Crystal  Method  Remark  Electron barrier height [eV]
Pd(111)/Ba<sub>4</sub>As<sub>2</sub>O(001)  ML-r2SCAN+rVV10 with HSE06 band edges  this method failed a lab check  0.34
P6322 Ni3N(0001) on F-43m SiGe(110), fit 2  ML-r2SCAN+rVV10 with HSE06 band edges  this method failed a lab check  0.69